compound, symmetry, case, method, remark, result
β-Ga2O3(-201) contacted by ScRh, -, -, ML-r2SCAN with HSE06 band edges, this method failed a lab check, Schottky barrier Φn -0.27 eV
ordered Mg0.4Zn0.6Se, #119, "native selenium interstitial (Se(i)), Δμ at the growth limit of lowest defect ΔHf", ML-r2SCAN+rVV10 with HSE06 band edges, further charges may be stable, defect formation energy at mid-gap 1.74 eV
RbLiSi2O5, P21/c, -, ML-r2SCAN meta-GGA, -, low-frequency dielectric constant 6.13
Ag2Ga6MgGeSe13, #14, 300 K, ML-r2SCAN meta-GGA, -, lattice thermal conductivity without isotope scattering 0.90 W/m·K